Estimates for ideal, clean interfaces

ML-predicted r²SCAN+rVV10 run on orthorhombic potassium aurate (001) with a cubic tantalum nitride (100) overlayer (remark: this method failed a lab check: work of separation) finished: work of separation = 0.27 J/m²